- Ge2Pd3S3Si [No. 189]: ML-HSE06 estimated band gap Eg 0.0 eV
- Ir2PdZn4 [No. 186]: ML-HSE06 estimated band gap Eg 0.0 eV
- ordered Cs0.5K0.5NpTl2Cl8 [No. 160]: ML-HSE06 estimated band gap Eg 1.5 eV
- I3O9Sc [No. 9]: ML-HSE06 estimated band gap Eg 4.8 eV
- InO6SbZr [No. 149]: ML-HSE06 estimated band gap Eg 4.3 eV
- K6OSe2 [P-62m]: ML-HSE06 estimated band gap Eg 2.6 eV
- Cu2GeMgOSe3 [No. 8]: ML-HSE06 with spin-orbit coupling estimated band gap Eg 1.2 eV
- BiCa2MnO6 [No. 36]: ML-HSE06 estimated band gap Eg 3.1 eV
- Cr2KO8Tl [No. 147]: ML-HSE06 estimated band gap Eg 3.5 eV
- CdH2O4Pd [No. 14]: ML-HSE06 estimated band gap Eg 2.6 eV
- Ag16Cu8P7NS32 [I-4]: ML-GW (G0W0@HSE06) estimated band gap Eg 2.3 eV
- BeCaFNaO6Si2 [No. 19]: ML-DD-RSH-CAM estimated band gap Eg 10.0 eV